Estimates, from a fitted model

compound | ML-estimated bandgap [eV]
Sr₂.₅Ca₂.₅SeS₄: 4.01
Mg₂GeSe₂S₂: 2.53
TlHf₀.₀₁Pb₀.₉₉I₃: 2.18
K₀.₀₈Na₀.₉₂NbO₃: 3.45
Fe₆S₅Cl₂: 1.18
Ba₅Ti₂Pd₂Br₈O₃₁: 2.38
Y₂.₃₃Sc₁.₆₇S₆: 2.13
Ba2ZrTe2S2: 0.87